Estimated by a model fitted to DFT

3C-SiC (space group F-43m), Ge_Si-O_C pair
functional: estimated HSE06
remark: shallow levels aren't counted
transition level above valence band (+1/0): 2.15 eV

quartz (SiO2) (space group P3221), nearest-neighbor pair of P substituting for Si and Ca replacing a Si atom
functional: surrogate HSE06
remark: shallow levels aren't counted
0/-1 thermodynamic level (from VBM): 2.32 eV

polar orthorhombic HfO2 (space group Pca21), nearest-neighbour pair of a single As atom replacing O and a single Nb atom replacing Hf
functional: ML-HSE06
remark: shallow levels aren't counted
location of ε(+2/0) above the valence band edge: 2.23 eV

wurtzite AlN (space group P63mc), Mn_Al-O_N pair
functional: estimated HSE06
remark: shallow levels aren't counted
transition level for 0/-1 relative to the VBM: 5.43 eV

h-BN (space group P63/mmc), nearest-neighbor pair of a vacant N site and In at a B site
functional: ML-estimated HSE06
remark: shallow levels aren't counted
energy of the 0/-1 transition above the valence band top: 3.79 eV

α-quartz GeO2 (space group P3121), nearest-neighbor pair of an extra, interstitial F atom and W in place of one Ge atom
functional: ML-estimated HSE06
remark: shallow levels aren't counted
ε(+1/0) − E_V: 3.65 eV

cubic Y2O3 (space group Ia-3), Al substituting for Y next to a Sc_Y substitution
functional: surrogate HSE06
remark: shallow levels aren't counted
transition level above valence band (-1/-2): 5.44 eV

α-Al2O3 (space group R-3c), complex of lanthanum on the aluminum site and a Ni_i interstitial
functional: ML-HSE06
remark: shallow levels aren't counted
thermodynamic +3/+2 level above the valence band: 0.94 eV

wurtzite BeO, Mo_Be substitution paired with P substituting for Be
functional: ML-predicted HSE06
remark: shallow levels aren't counted
position of the -2/-3 level above the VBM: 8.22 eV

beta-Si3N4 (space group P63/m), Nb-on-Si substitution with one Ge atom in place of a host Si atom as its nearest neighbour
functional: estimated HSE06
remark: shallow levels aren't counted
thermodynamic charge transition level (-1/-2) from the valence band: 4.57 eV

cubic Sc2O3 (space group Ia-3), single Mo atom replacing Sc adjacent to Sr at a site normally held by Sc
functional: estimated HSE06
remark: shallow levels aren't counted
transition level above valence band (0/-1): 4.52 eV

crystalline InGaZnO4, with Ga and Zn ordered in rows, nearest-neighbour pair of an interstitial Ga atom and substitutional W on the In site
functional: ML-estimated HSE06
remark: shallow levels aren't counted
thermodynamic charge transition level (+2/+1) from the valence band: 2.7 eV